Machine-learning estimates, not calculations

Task: estimate the ML-predicted r²SCAN result for Sb diffusing interstitially in tetragonal SnO (q=+3).
Answer: migration barrier 1.04 eV

Task: estimate the ML-HSE result for Cu diffusing interstitially in hexagonal BN (q=-1).
Answer: migration barrier 0.17 eV

Task: estimate the surrogate r²SCAN result for Cr migration by the interstitial mechanism in Y3Al5O12 [Ia-3d] (garnet, charge +3).
Answer: migration barrier 1.14 eV

Q: What does ML-r²SCAN give for In diffusing interstitially in β-Si3N4 (q=+3)?
A: The migration barrier is 0.14 eV.

Q: What does surrogate r²SCAN give for vacancy-mediated O diffusion on the Si sublattice in 3C-SiC (q=-2)?
A: The migration barrier is 5.77 eV.

Q: What does estimated r²SCAN give for B diffusing interstitially in Ir?
A: The migration barrier is 1.29 eV.

Q: What does estimated r²SCAN give for As diffusing interstitially in bulk 2H-WSe2 (q=+1)?
A: The migration barrier is 1.02 eV.

Q: What does ML-r²SCAN give for H diffusing interstitially in rhombohedral TaLiO3 (q=-1)?
A: The migration barrier is 0.81 eV.

Q: What does ML-HSE give for vanadium migration by the interstitial mechanism in Si2N2O [Cmc21] (orthorhombic, charge +3)?
A: The migration barrier is 0.87 eV.

Task: estimate the ML-predicted r²SCAN result for In migration by the interstitial mechanism in ZrSiO4 [I41/amd] (zircon-type, charge +1).
Answer: migration barrier 0.17 eV

Q: What does ML-estimated HSE give for Mo diffusing interstitially in bixbyite Sc2O3 (q=+6)?
A: The migration barrier is 2.35 eV.

Q: What does surrogate r²SCAN give for vacancy-mediated Bi diffusion on the Ta sublattice in rock-salt TaC?
A: The migration barrier is 5.17 eV.

Q: What does ML-predicted r²SCAN give for vacancy-mediated Ge diffusion on the Ni sublattice in fluorite-type NiSi2?
A: The migration barrier is 3.21 eV.

Task: estimate the estimated r²SCAN result for P diffusing interstitially in θ-Al2O3 (q=+3).
Answer: migration barrier 1.66 eV

Task: estimate the ML-estimated r²SCAN result for vacancy-mediated P diffusion on the Co sublattice in hcp Co.
Answer: migration barrier 0.82 eV

Task: estimate the estimated r²SCAN result for Mo diffusing interstitially in ordered zinc-blende In0.5Ga0.5As (q=0).
Answer: migration barrier 0.76 eV

Task: estimate the estimated r²SCAN result for vacancy-mediated I diffusion on the O sublattice in zircon-type HfSiO4 (q=+3).
Answer: migration barrier 3.47 eV

Q: What does ML-r²SCAN give for N migration by the interstitial mechanism in GaSb [F-43m] (zinc-blende, charge -2)?
A: The migration barrier is 0.98 eV.

Q: What does ML-predicted HSE give for vacancy-mediated Ba diffusion on the Sn sublattice in rutile SnO2 (q=-6)?
A: The migration barrier is 2.66 eV.

Q: What does estimated r²SCAN give for Mn diffusing interstitially in GaN (q=+3)?
A: The migration barrier is 1.33 eV.

Task: estimate the ML-estimated r²SCAN result for vacancy-mediated I diffusion on the Si sublattice in Si (q=-1).
Answer: migration barrier 1.68 eV

Task: estimate the ML-estimated HSE result for vanadium migration by the interstitial mechanism in ZnO [P63mc] (wurtzite, charge +1).
Answer: migration barrier 1.02 eV

Q: What does ML-estimated r²SCAN give for As diffusing interstitially in diamond-cubic C (q=0)?
A: The migration barrier is 3.96 eV.

Q: What does ML-r²SCAN give for Ga migration by the vacancy mechanism in NiSi [Pnma] (orthorhombic, on Ni's site, paired with a vacancy of Ni)?
A: The migration barrier is 2.47 eV.